* Cs2AuVBr6 (C2/m): ML-HSE06 estimated least direct gap 1.95 eV
* RbK2NbO4 (I-42m): ML-HSE06 estimated least direct gap 5.55 eV
* CuSb2Mo2O12 (Cmm2): ML-r2SCAN+U+rVV10 estimated least direct gap 1.78 eV
* lanthanum sulfochloride (LaSCl) (Pmmn): ML-r2SCAN+rVV10 estimated least direct gap 3.49 eV
* Ho6Cd2HgTe12 (P2/m): ML-HSE06 (remark: 4f levels left out) estimated least direct gap 1.17 eV
* In4SiO8 (C2/m): ML-r2SCAN estimated least direct gap 2.18 eV
* TlCrO3 (Pnma): ML-GW (G0W0 from r2SCAN) estimated least direct gap 0.97 eV
* NiAsHfS3 (P-1): ML-HSE06 estimated least direct gap 1.03 eV
* C8H24F6N7MgP (P-1): ML-r2SCAN+rVV10 estimated least direct gap 4.87 eV
* S18H11N3O2 (P1): ML-HSE06 estimated least direct gap 3.30 eV
* Mn13H19NO4S (P21): ML-r2SCAN+rVV10 estimated least direct gap 0.85 eV
* FeSeF7 (P21/c): ML-r2SCAN+U estimated least direct gap 3.58 eV
* Y3BiO6 (P21/c): ML-HSE06 estimated least direct gap 4.05 eV
* Ca7InSnAs7 (P-1): ML-r2SCAN estimated least direct gap 0.97 eV
* Si14H15Ir3O4S (P-1): ML-HSE06 estimated least direct gap 2.95 eV
* SrBe2AlFeCu5O9 (R3): ML-r2SCAN estimated least direct gap 0.80 eV
* Rb3LaBi2Se6 (C2/m): ML-r2SCAN+rVV10 estimated least direct gap 2.46 eV
* AgHgI3 (Cmc21): ML-r2SCAN+rVV10 estimated least direct gap 1.53 eV
* CrTaO4F3 (Cc): ML-HSE06 estimated least direct gap 3.93 eV
* Cs21NbGa7F47 (Fm-3m): ML-HSE06 estimated least direct gap 6.16 eV
* Sc3WO6 (R-3): ML-GW (G0W0 from r2SCAN) estimated least direct gap 2.55 eV
* C5H13ClSr2O2S (P21/m): ML-r2SCAN+rVV10 estimated least direct gap 4.73 eV
* NaSi2N3 (P31): ML-GW (G0W0 from r2SCAN) estimated least direct gap 6.70 eV
* Be2Te3O8 (P-3m1): ML-HSE06 estimated least direct gap 4.57 eV
* C6H9ClN2O2 (C2/c): ML-r2SCAN+rVV10 estimated least direct gap 3.47 eV
* FeGa3O6 (Pcca): ML-r2SCAN+U estimated least direct gap 2.62 eV
* MnSrP2O5 (P-1): ML-r2SCAN estimated least direct gap 3.56 eV
* S5H9N2RbO6 (P-1): ML-HSE06 estimated least direct gap 4.77 eV
* Bi2Al8O15 (P-1): ML-r2SCAN estimated least direct gap 3.81 eV
* AgAlTi2O6 (C2/m): ML-HSE06 estimated least direct gap 3.73 eV
* Li10H14MnN4O8 (P-1): ML-HSE06 estimated least direct gap 3.92 eV
* Y4Sc2NbCu3As2Se9 (P-1): ML-r2SCAN estimated least direct gap 0.39 eV